Learned estimates of DFT results for known or invented materials (not first-principles results).

Within ML-HSE06 with spin–orbit coupling, In0.0625Al0.3125Ga0.625P/Si0.625Ge0.375 on GaAs(001) (remark: this method failed a lab check) is found to have a conduction band offset ΔEc (positive if lower in In₀.₀₆₂₅Al₀.₃₁₂₅Ga₀.₆₂₅P) of -0.28 eV.

Within ML-RPBE, a (1 1 1)-oriented Zr₁₆BeB₁₅ surface (space group #38) is found to have a RPBE-calculated adsorption energy E_ads for OH of -2.04 eV.

TaIr₄In₃ (space group #123) was studied in ML-r²SCAN, where its modulus of rigidity equals 78 GPa.

Within ML-r²SCAN, Fe₄SiO₈ (space group #12) is found to have an ion-clamped dielectric constant (r²SCAN) of 5.28.

The (011) surface of Pb2P2N6 (space group P21/c) was studied in ML-r2SCAN+rVV10, where its ionization potential equals 5.23 eV.

amorphous Ga2Ti2O7 on monolayer MoS2 was studied in ML-r2SCAN with hybrid band edges (remark: a learned potential made the glass; this method failed a lab check), where its conduction band discontinuity (barrier for electrons) equals 0.94 eV.

K₆Sb₂W₄O₂₁ (space group #2) was studied in ML-r²SCAN, where its hole effective mass equals 25.1 m0.

Within ML-r²SCAN, amorphous Ge₅₆Se₃₆In₈ (remark: a learned potential made the glass) is found to have a low-frequency dielectric constant of 23.8.

AlGaN₂ (100) (Pmc2₁) [wurtzite (11-20)] deposited on YOF (0001) (R-3m) was studied in ML-r2SCAN+rVV10 (remark: this method failed a lab check), where its work of separation per unit area equals 1.06 J/m^2.

Within ML-r²SCAN, a (01-14)-oriented K₃La₂Cd₄As₃S₄ surface (space group #164) is found to have an ionization potential of 3.87 eV.

Within ML-r²SCAN, La₂ZnSnO₆ (space group #14) is found to have a bulk modulus B of 154 GPa.

TaN (10-10) (P-6m2) on top of ThNiSn (110) (F-43m) was studied in ML-r2SCAN+rVV10 with HSE06 band edges (remark: this method failed a lab check), where its ΦBn equals -0.08 eV.